{"compound": "amorphous Se61As39", "method": "ML-r²SCAN+D3", "remark": "a learned potential made the glass", "formation energy per atom [eV atom⁻¹]": -0.02}
{"compound": "amorphous Se47S24As15Ga7Si7", "method": "ML-r²SCAN+D3", "remark": "a learned potential made the glass", "formation energy per atom [eV atom⁻¹]": -0.20}
{"compound": "amorphous Ta0.64Si0.36O1.26N0.71", "method": "ML-r²SCAN", "remark": "a learned potential made the glass", "formation energy per atom [eV atom⁻¹]": -2.15}
{"compound": "amorphous S63As32Sb5", "method": "ML-r²SCAN+D3", "remark": "a learned potential made the glass", "formation energy per atom [eV atom⁻¹]": -0.06}
{"compound": "amorphous Sb76Al18La6 oxynitride with 35% N", "method": "ML-r²SCAN", "remark": "a learned potential made the glass", "formation energy per atom [eV atom⁻¹]": -1.44}
{"compound": "amorphous Si59Mg27Ti14 oxynitride with 31% N", "method": "ML-r²SCAN", "remark": "a learned potential made the glass", "formation energy per atom [eV atom⁻¹]": -2.33}
{"compound": "amorphous Al2O3-SiO2 (molar ratio 70.9:29.1)", "method": "ML-r²SCAN", "remark": "a learned potential made the glass", "formation energy per atom [eV atom⁻¹]": -3.08}
{"compound": "amorphous Sb77Y16Al7 oxide", "method": "ML-r²SCAN", "remark": "a learned potential made the glass", "formation energy per atom [eV atom⁻¹]": -2.12}
{"compound": "amorphous As14Al8S78", "method": "ML-r²SCAN+D3", "remark": "a learned potential made the glass", "formation energy per atom [eV atom⁻¹]": -0.14}
{"compound": "amorphous MgO–SiO2–Y2O3 (53.6 mol% MgO, 43.3 mol% SiO2, 3.1 mol% Y2O3)", "method": "ML-r²SCAN", "remark": "a learned potential made the glass", "formation energy per atom [eV atom⁻¹]": -3.00}
{"compound": "amorphous Si23Ge12Te43Se22", "method": "ML-r²SCAN+D3", "remark": "a learned potential made the glass", "formation energy per atom [eV atom⁻¹]": -0.08}
{"compound": "amorphous Ti62Si20Y18 oxide", "method": "ML-r²SCAN", "remark": "a learned potential made the glass", "formation energy per atom [eV atom⁻¹]": -3.07}